Machine-learning estimates for known or invented materials

At the ML-HSE06 with spin–orbit coupling level, the ZnSTe (Te fraction 0.8125)–In₀.₁₂₅Al₀.₀₆₂₅Ga₀.₈₁₂₅As₀.₆₈₇₅Sb₀.₃₁₂₅ heterointerface on a (001) In₀.₂₅Al₀.₇₅As substrate (remark: this method failed a lab check) shows a conduction band step from ZnS₀.₁₈₇₅Te₀.₈₁₂₅ to In₀.₁₂₅Al₀.₀₆₂₅Ga₀.₈₁₂₅As₀.₆₈₇₅Sb₀.₃₁₂₅ of -0.68 eV.
According to ML-HSE06 with spin–orbit coupling, GaAs/In0.1875Al0.25Ga0.5625As on Ge(110) (remark: this method failed a lab check) has a conduction band step from GaAs to In₀.₁₈₇₅Al₀.₂₅Ga₀.₅₆₂₅As of 0.10 eV.
At the ML-HSE06 with spin–orbit coupling level, AlAs0.75Sb0.25/Si0.0625Ge0.9375 on GaAs(110) (remark: this method failed a lab check) shows a conduction band step from AlAs₀.₇₅Sb₀.₂₅ to Si₀.₀₆₂₅Ge₀.₉₃₇₅ of 0.17 eV.
At the ML-HSE06 with spin–orbit coupling level, the InGaAs (In fraction 0.75)–InP heterointerface on a (110) InAs₀.₉₃₇₅Sb₀.₀₆₂₅ substrate (remark: this method failed a lab check) shows a conduction band step from In₀.₇₅Ga₀.₂₅As to InP of 0.37 eV.
According to ML-HSE06 with spin–orbit coupling, the InGaAs (In fraction 0.375)–In₀.₃₁₂₅Al₀.₆₈₇₅As₀.₇₅Sb₀.₂₅ heterointerface on a (001) InAs substrate (remark: this method failed a lab check) has a conduction band step from In₀.₃₇₅Ga₀.₆₂₅As to In₀.₃₁₂₅Al₀.₆₈₇₅As₀.₇₅Sb₀.₂₅ of 0.83 eV.
At the ML-HSE06 with spin–orbit coupling level, GaP0.375Sb0.625/Ge on Zn0.125Mg0.875S(110) (remark: this method failed a lab check) shows a conduction band step from GaP₀.₃₇₅Sb₀.₆₂₅ to Ge of -0.04 eV.
According to ML-HSE06 with spin–orbit coupling, the CdS–CdMgTe (Cd fraction 0.4375) heterointerface on a (001) CdTe substrate (remark: this method failed a lab check) has a conduction band step from CdS to Cd₀.₄₃₇₅Mg₀.₅₆₂₅Te of 1.17 eV.
At the ML-HSE06 with spin–orbit coupling level, InAs0.8125P0.1875/In0.4375Al0.3125Ga0.25As on InAs0.625P0.375(001) (remark: this method failed a lab check) shows a conduction band step from InAs₀.₈₁₂₅P₀.₁₈₇₅ to In₀.₄₃₇₅Al₀.₃₁₂₅Ga₀.₂₅As of 0.35 eV.
At the ML-HSE06 with spin–orbit coupling level, the Al₀.₃₁₂₅Ga₀.₆₈₇₅As₀.₅₆₂₅P₀.₄₃₇₅–InP heterointerface on a (001) Al₀.₁₈₇₅Ga₀.₈₁₂₅P substrate (remark: this method failed a lab check) shows a conduction band step from Al₀.₃₁₂₅Ga₀.₆₈₇₅As₀.₅₆₂₅P₀.₄₃₇₅ to InP of -0.41 eV.
At the ML-HSE06 with spin–orbit coupling level, the InGaAs (In fraction 0.5625)–InAlAs (In fraction 0.6875) heterointerface on a (001) GaP substrate (remark: this method failed a lab check) shows a conduction band step from In₀.₅₆₂₅Ga₀.₄₃₇₅As to In₀.₆₈₇₅Al₀.₃₁₂₅As of 0.07 eV.
According to ML-HSE06 with spin–orbit coupling, the GaAsSb (Sb fraction 0.5625)–AlAsP (P fraction 0.4375) heterointerface on a (001) GaAs substrate (remark: this method failed a lab check) has a conduction band step from GaAs₀.₄₃₇₅Sb₀.₅₆₂₅ to AlAs₀.₅₆₂₅P₀.₄₃₇₅ of -0.32 eV.
At the ML-HSE06 with spin–orbit coupling level, the Al₀.₇₅Ga₀.₂₅As₀.₂₅Sb₀.₇₅–InAsP (P fraction 0.75) heterointerface on a (110) InP substrate (remark: this method failed a lab check) shows a conduction band step from Al₀.₇₅Ga₀.₂₅As₀.₂₅Sb₀.₇₅ to InAs₀.₂₅P₀.₇₅ of -0.62 eV.
According to ML-HSE06 with spin–orbit coupling, In0.25Al0.125Ga0.625As/Zn0.8125Mg0.1875S0.6875Te0.3125 on ZnSe(001) (remark: this method failed a lab check) has a conduction band step from In₀.₂₅Al₀.₁₂₅Ga₀.₆₂₅As to Zn₀.₈₁₂₅Mg₀.₁₈₇₅S₀.₆₈₇₅Te₀.₃₁₂₅ of 0.34 eV.
According to ML-HSE06 with spin–orbit coupling, the InAlAs (In fraction 0.6875)–In₀.₂₅Al₀.₇₅As₀.₈₁₂₅P₀.₁₈₇₅ heterointerface on a (001) In₀.₅₆₂₅Al₀.₄₃₇₅As substrate (remark: this method failed a lab check) has a conduction band step from In₀.₆₈₇₅Al₀.₃₁₂₅As to In₀.₂₅Al₀.₇₅As₀.₈₁₂₅P₀.₁₈₇₅ of 0.48 eV.
At the ML-HSE06 with spin–orbit coupling level, the GaAsSb (Sb fraction 0.125)–Zn₀.₅Mg₀.₅S₀.₂₅Te₀.₇₅ heterointerface on a (110) InP substrate (remark: this method failed a lab check) shows a conduction band step from GaAs₀.₈₇₅Sb₀.₁₂₅ to Zn₀.₅Mg₀.₅S₀.₂₅Te₀.₇₅ of 1.02 eV.
According to ML-HSE06 with spin–orbit coupling, Zn0.375Cd0.625S0.6875Te0.3125/In0.625Al0.375As on InP(110) (remark: this method failed a lab check) has a conduction band step from Zn₀.₃₇₅Cd₀.₆₂₅S₀.₆₈₇₅Te₀.₃₁₂₅ to In₀.₆₂₅Al₀.₃₇₅As of 0.15 eV.
At the ML-HSE06 with spin–orbit coupling level, the In₀.₀₆₂₅Al₀.₈₇₅Ga₀.₀₆₂₅N–MgZnO (Mg fraction 0.3125) heterointerface on a (101̄0) ZnO substrate (remark: this method failed a lab check) shows a conduction band step from In₀.₀₆₂₅Al₀.₈₇₅Ga₀.₀₆₂₅N to Mg₀.₃₁₂₅Zn₀.₆₈₇₅O of -0.67 eV.
According to ML-HSE06 with spin–orbit coupling, the AlAs–GaAs₀.₅P₀.₂₅Sb₀.₂₅ heterointerface on a (110) Ge substrate (remark: this method failed a lab check) has a conduction band step from AlAs to GaAs₀.₅P₀.₂₅Sb₀.₂₅ of 0.12 eV.
At the ML-HSE06 with spin–orbit coupling level, In0.5Al0.5As0.75Sb0.25/Al0.125Ga0.875As0.1875Sb0.8125 on GaAs(001) (remark: this method failed a lab check) shows a conduction band step from In₀.₅Al₀.₅As₀.₇₅Sb₀.₂₅ to Al₀.₁₂₅Ga₀.₈₇₅As₀.₁₈₇₅Sb₀.₈₁₂₅ of 0.17 eV.
According to ML-HSE06 with spin–orbit coupling, the InP–Al₀.₂₅Ga₀.₇₅As₀.₉₃₇₅Sb₀.₀₆₂₅ heterointerface on a (110) GaSb substrate (remark: this method failed a lab check) has a conduction band step from InP to Al₀.₂₅Ga₀.₇₅As₀.₉₃₇₅Sb₀.₀₆₂₅ of -0.12 eV.
At the ML-HSE06 with spin–orbit coupling level, the AlGaSb (Al fraction 0.5625)–InAlAs (In fraction 0.5625) heterointerface on a (001) InP substrate (remark: this method failed a lab check) shows a conduction band step from Al₀.₅₆₂₅Ga₀.₄₃₇₅Sb to In₀.₅₆₂₅Al₀.₄₃₇₅As of -0.49 eV.
According to ML-HSE06 with spin–orbit coupling, the InAs–AlGaAs (Al fraction 0.4375) heterointerface on a (110) InAs substrate (remark: this method failed a lab check) has a conduction band step from InAs to Al₀.₄₃₇₅Ga₀.₅₆₂₅As of 0.38 eV.
At the ML-HSE06 with spin–orbit coupling level, GaAs0.0625Sb0.9375/GaAs0.4375Sb0.5625 on GaSb(110) (remark: this method failed a lab check) shows a conduction band step from GaAs₀.₀₆₂₅Sb₀.₉₃₇₅ to GaAs₀.₄₃₇₅Sb₀.₅₆₂₅ of -0.46 eV.
According to ML-HSE06 with spin–orbit coupling, the HgMgTe (Hg fraction 0.3125)–ZnCdTe (Zn fraction 0.4375) heterointerface on a (001) Hg₀.₅Cd₀.₅Te substrate (remark: this method failed a lab check) has a conduction band step from Hg₀.₃₁₂₅Mg₀.₆₈₇₅Te to Zn₀.₄₃₇₅Cd₀.₅₆₂₅Te of 0.04 eV.
At the ML-HSE06 with spin–orbit coupling level, Zn0.8125Cd0.1875S0.0625Se0.9375/In0.5625Al0.4375P on AlAs0.75Sb0.25(001) (remark: this method failed a lab check) shows a conduction band step from Zn₀.₈₁₂₅Cd₀.₁₈₇₅S₀.₀₆₂₅Se₀.₉₃₇₅ to In₀.₅₆₂₅Al₀.₄₃₇₅P of 0.32 eV.
At the ML-HSE06 with spin–orbit coupling level, ZnTe/In0.5Al0.5As on GaSb(110) (remark: this method failed a lab check) shows a conduction band step from ZnTe to In₀.₅Al₀.₅As of -1.12 eV.
According to ML-HSE06 with spin–orbit coupling, the Al₀.₀₆₂₅Ga₀.₉₃₇₅As₀.₄₃₇₅Sb₀.₅₆₂₅–In₀.₈₁₂₅Ga₀.₁₈₇₅As₀.₃₇₅P₀.₆₂₅ heterointerface on a (110) InP substrate (remark: this method failed a lab check) has a conduction band step from Al₀.₀₆₂₅Ga₀.₉₃₇₅As₀.₄₃₇₅Sb₀.₅₆₂₅ to In₀.₈₁₂₅Ga₀.₁₈₇₅As₀.₃₇₅P₀.₆₂₅ of -0.40 eV.
At the ML-HSE06 with spin–orbit coupling level, the AlN–CdZnO (Cd fraction 0.0625) heterointerface on a (0001) GaN substrate (remark: this method failed a lab check) shows a conduction band step from AlN to Cd₀.₀₆₂₅Zn₀.₉₃₇₅O of -1.58 eV.
At the ML-HSE06 with spin–orbit coupling level, Zn0.375Mg0.625S0.1875Te0.8125/AlAs0.25Sb0.75 on GaSb(001) (remark: this method failed a lab check) shows a conduction band step from Zn₀.₃₇₅Mg₀.₆₂₅S₀.₁₈₇₅Te₀.₈₁₂₅ to AlAs₀.₂₅Sb₀.₇₅ of -0.07 eV.
At the ML-HSE06 with spin–orbit coupling level, the CdMgS (Cd fraction 0.3125)–AlGaAs (Al fraction 0.6875) heterointerface on a (110) Ge substrate (remark: this method failed a lab check) shows a conduction band step from Cd₀.₃₁₂₅Mg₀.₆₈₇₅S to Al₀.₆₈₇₅Ga₀.₃₁₂₅As of 0.33 eV.
At the ML-HSE06 with spin–orbit coupling level, the InAsP (P fraction 0.4375)–In₀.₉₃₇₅Al₀.₀₆₂₅As₀.₄₃₇₅P₀.₅₆₂₅ heterointerface on a (001) AlAs₀.₃₇₅Sb₀.₆₂₅ substrate (remark: this method failed a lab check) shows a conduction band step from InAs₀.₅₆₂₅P₀.₄₃₇₅ to In₀.₉₃₇₅Al₀.₀₆₂₅As₀.₄₃₇₅P₀.₅₆₂₅ of 0.14 eV.
At the ML-HSE06 with spin–orbit coupling level, AlAs0.5Sb0.5/CdSe on InP(001) (remark: this method failed a lab check) shows a conduction band step from AlAs₀.₅Sb₀.₅ to CdSe of -1.09 eV.